Approximate values from a learned model for real and hypothetical materials (not first-principles results):

With ML-r2SCAN+rVV10, we obtain for litharge-structured PbO(001) covered by Ni(001) (remark: this method failed a lab check) a work of adhesion (at most twice the metal's surface energy) of 1.10 J/m².